Q: What does ML-r2SCAN give for the BaSrGe3O8(130) surface (Cmc21)?
A: The valence band maximum below the vacuum level is 5.76 eV.

Task: estimate the ML-r2SCAN result for the ordered LuBr2.5Cl0.5(010) surface (Pnc2).
Answer: valence band maximum below the vacuum level 7.74 eV

Q: What does ML-r2SCAN give for the NaSrP(001) surface (P4/nmm)?
A: The valence band maximum below the vacuum level is 2.49 eV.

Q: What does ML-r2SCAN give for the B2O3(001) surface (C2)?
A: The valence band maximum below the vacuum level is 8.48 eV.

Q: What does ML-r2SCAN give for the (110) surface of Tl2GeSe (Pna21)?
A: The valence band maximum below the vacuum level is 4.08 eV.

Q: What does ML-r2SCAN+U+rVV10 give for the NaMoTcO7(010) surface (Pmn21)?
A: The valence band maximum below the vacuum level is 8.16 eV.

Task: estimate the ML-r2SCAN+rVV10 result for the AcNbSe4(001) surface (I41/a).
Answer: valence band maximum below the vacuum level 6.09 eV

Q: What does ML-r2SCAN+U give for the LaMnGaO5(201) surface (Pbam)?
A: The valence band maximum below the vacuum level is 5.59 eV.

Q: What does ML-r2SCAN give for the LaSi2SbO8(111) surface (P21/c)?
A: The valence band maximum below the vacuum level is 6.98 eV.

Q: What does ML-r2SCAN give for the (100) surface of Ba5SiSb2 (Pnma)?
A: The valence band maximum below the vacuum level is 2.05 eV.

Q: What does ML-r2SCAN+rVV10 give for the ZnN4H8Te(100) surface (P21)?
A: The valence band maximum below the vacuum level is 4.37 eV.

Q: What does ML-r2SCAN+U give for the MoS3(010) surface (P212121)?
A: The valence band maximum below the vacuum level is 5.63 eV.

Task: estimate the ML-r2SCAN result for the LiMg2AlSe4(102) surface (I-42m).
Answer: valence band maximum below the vacuum level 6.08 eV

Q: What does ML-r2SCAN give for the CaTi(PO4)2(11-2) surface (C2/m)?
A: The valence band maximum below the vacuum level is 7.69 eV.

Q: What does ML-r2SCAN give for the ordered Hf0.5Zr0.5O2(001) surface (P-1)?
A: The valence band maximum below the vacuum level is 7.25 eV.

Q: What does ML-r2SCAN give for the Na2Ta3Fe3SeO16(11-1) surface (P21/c)?
A: The valence band maximum below the vacuum level is 6.20 eV.

Task: estimate the ML-r2SCAN+rVV10 result for the RhO2Rb(110) surface (P4/n).
Answer: valence band maximum below the vacuum level 2.35 eV

Q: What does ML-r2SCAN give for the (100) surface of K2Zn5As4 (Cmcm)?
A: The valence band maximum below the vacuum level is 3.13 eV.

Q: What does ML-r2SCAN+rVV10 give for the stannite Ag2CdSnS4(001) surface?
A: The valence band maximum below the vacuum level is 5.53 eV.

Q: What does ML-r2SCAN give for the HfTi2O6(31-1) surface (P21/c)?
A: The valence band maximum below the vacuum level is 7.35 eV.

Q: What does ML-r2SCAN give for the Li4ZnMg2Si2N6(13-1) surface (C2/m)?
A: The valence band maximum below the vacuum level is 3.81 eV.

Task: estimate the ML-r2SCAN result for the Ba8Cr15TaO32(02-21) surface (R-3m).
Answer: valence band maximum below the vacuum level 2.98 eV

Task: estimate the ML-r2SCAN+rVV10 result for the SrAlSiH(0001) surface (P3m1).
Answer: valence band maximum below the vacuum level 2.73 eV

Q: What does ML-r2SCAN give for the Li2MgSiO4(010) surface (Pc)?
A: The valence band maximum below the vacuum level is 6.03 eV.